Within ML-r²SCAN, the V–Sc exchange defect in scandium vanadate (ScVO₄) in I4₁/amd (charge: 0) is found to have an antisite pair formation energy (nearby sites) of 3.9 eV.
F-terminated diamond(111) contacted by TaC was studied in ML-r2SCAN with HSE06 band edges (remark: this method failed a lab check), where its n-type SBH equals 0.6 eV.
Within ML-HSE06, Ca12UV7O32 in P1 is found to have an estimated band gap Eg of 3.3 eV.
Mg₃WN₄ in Pmn2₁ was studied in ML-HSE06 with spin-orbit coupling where it matters, over all directions, where its average electron effective mass equals 2.3 m_0.
amorphous Ge₆₀As₄₀ was studied in ML-r2SCAN+rVV10 (remark: a learned potential made the glass), where its per-atom formation energy equals 0.1 eV per atom.
P63mc CdS(10-10) on F-43m DyNiSb(110) was studied in ML-r2SCAN+rVV10 with HSE06 band edges (remark: 4f levels left out), where its valence band offset ΔEv (positive if lower in DyNiSb) equals -1.9 eV.
Within ML-r²SCAN, HoCuGe in I4₁md is found to have a formation enthalpy of -0.7 eV per atom.
La₁₂Mg₈In₃GaPd₁₂ in I4̄m2 was studied in ML-r²SCAN, where its ħω_p equals 2.2 eV.
the (100) NiAl₄Hf(AsO₄)₆ surface in Imm2 was studied in ML-r²SCAN, where its γ_surf equals 0.9 J m-2.
a film of Ag(111) on Y₂O₃(110) (bixbyite type) was studied in ML-r2SCAN+rVV10 with HSE06 band edges, where its n-type SBH equals 2.8 eV.
Within ML-r2SCAN+rVV10 with HSE06 band edges, Cu3Au(111) on NaCl(001) (rock salt structure) is found to have an n-type SBH of 3.2 eV.
Within ML-r2SCAN with HSE06 band edges, Sr on Zr's site in SrZr2O5 in Cmcm (remark: further charges may be stable) is found to have an E(0/+1) - E_VBM of 1.1 eV.
a film of Cu(001) on LiGaO₂(100) (β-NaFeO2 type) was studied in ML-r2SCAN+rVV10 (remark: this method failed a lab check), where its work of separation equals 1.7 J m-2.
MoRhP in Pnma was studied in ML-r2SCAN, quasi-harmonic to first order, where its αV/3 at room temperature (r2SCAN) equals 7 ppm/°C.
Within ML-r2SCAN+rVV10, LaY₂P₃ in P6₃/mcm is found to have a formation enthalpy of -1.8 eV per atom.
Within ML-r2SCAN+rVV10, amorphous Si68Sr23B9 oxide (remark: a learned potential made the glass) is found to have a Young's modulus (Y) of 57 GPa.
Within ML-r2SCAN+rVV10 with HSE06 band edges, a MgCN₂(112̄0)/tetragonal HfO₂(001) heterostructure is found to have a valence band offset ΔEv (positive if lower in HfO₂) of 1.7 eV.
K₆Cs₄Ba₅Mg₅H₃₀ in Immm was studied in ML-DD-RSH-CAM with spin-orbit coupling, where its estimated band gap Eg equals 4.6 eV.
Within ML-r2SCAN+rVV10, a film of Fe(110) on ZnGa₂O₄(001) (spinel type) (remark: this method failed a lab check) is found to have a work of separation of 1.6 J m-2.
amorphous Sb27Ge16Te49S8 was studied in an ML model of a learned potential, where its mass density equals 5.6 g/cm^3.
H in Mo at 550 K was studied in ML-r²SCAN, where its segregation free energy at grain boundaries (ΔF_seg) equals -0.9 eV.
the (110) MgHfGe₂O₇ surface in C222₁ was studied in ML-RPBE, where its CO adsorption energy using the revised PBE functional of Hammer, Hansen and Nørskov equals -0.4 eV.
La2Zr2O5Se2 in I4/mmm was studied in ML-r²SCAN, where its high-frequency dielectric constant ε∞ (r2SCAN) equals 5.4.
Dilute-limit Ag incorporation in tin (Sn) in I4₁/amd was studied in ML-r²SCAN, where its solution enthalpy referenced to the pure solute element equals 0.4 eV.
V on Cd's site in Cd4Te3Se in P-43m (in the growth that favours it most) was studied in ML-r2SCAN+rVV10 with HSE06 band edges (remark: further charges may be stable), where its midgap formation energy equals 1.2 eV.
Within ML-HSE06, amorphous Sb21Te54Se25 (remark: a learned potential made the glass) is found to have an estimated band gap excluding tail states of 1.2 eV.
amorphous 61.8TiO₂-33.5SiO₂-4.7Ta₂O₅ (mol%) was studied in ML-r2SCAN with HSE06's shift (remark: a learned potential made the glass; this method failed a lab check), where its estimated optical band gap (Tauc) equals 4.3 eV.
the interface of In₀.₁₈₇₅Al₀.₂₅Ga₀.₅₆₂₅As with GaAs, strained to Al₀.₁₂₅Ga₀.₈₇₅As (001) was studied in ML-HSE06 with spin–orbit coupling (remark: this method failed a lab check), where its conduction band offset ΔEc (positive if lower in In₀.₁₈₇₅Al₀.₂₅Ga₀.₅₆₂₅As) equals -0.1 eV.
Within ML-r²SCAN, BP(110) contacted by In is found to have an interface energy E_int of 1.3 J m-2.
Within an ML model of the study of adsorption in HSE06+D4 (starting from r2SCAN's structures), the (001) surface of La12TePt4Br3N4 in Cmmm is found to have a hydrogen adsorption energy E_ads at the HSE06-D4 level of -0.9 eV.
Within an ML model of the study of adsorption in HSE06 (starting from r2SCAN's structures), the (112̄) Pt₁₃Ge₂ surface in P1̄ is found to have a DFT-HSE06 adsorption energy of atomic fluorine of 0.5 eV.
In₂AsP(001) contacted by Pd₃P was studied in ML-r2SCAN with HSE06 band edges (remark: this method failed a lab check), where its n-type SBH equals 0.0 eV.